Compound  Symmetry  Method  Remark  Result
C11H10Br2N4  C2/c  ML-r²SCAN+rVV10  -  E_form 0.03 eV per atom
Cu₆Sn₅ (110) (C2/c)/ZrO₂ (111) (Fm3̄m)  -  ML-r²SCAN+rVV10 with HSE06 band edges  this method failed a lab check  n-SBH 1.13 eV